Machine-learning estimates, not calculations

Mn interstitial migration in 4H-carborundum (charge state +1) was studied in estimated r2SCAN meta-GGA, where its migration barrier equals 3.34 eV.